Predictions of a model fitted to DFT for known or invented materials (not simulated directly)

Hf3Ti2Si15Bi10As10 (P4/m) was studied in ML-r2SCAN, where its reflectance (550 nm) equals 54.3 %.